Machine-learning estimates, not calculations

With ML-estimated HSE, we obtain for N on O's site next to interstitial Cu in alpha-quartz SiO2 in P3221 (remark: shallow levels aren't counted) a transition level above valence band (0/-2) of 6.98 eV. With ML-predicted HSE, we obtain for the Zn_Mo-Coᵢ complex in 2H-molybdenum disulfide (remark: shallow levels aren't counted) a transition level above valence band (0/-1) of 0.24 eV. Calculations on a Ta-on-Hf substitution next to an interstitial vanadium atom in ferroelectric orthorhombic hafnium oxide with estimated HSE (remark: shallow levels aren't counted) yield a transition level above valence band (-3/-4) of 5.38 eV. Calculations on Lu on Al's site next to a vacancy of Al in zinc-blende AlAs in F-43m with ML-estimated HSE (remark: shallow levels aren't counted) yield a transition level above valence band (-1/-2) of 1.07 eV.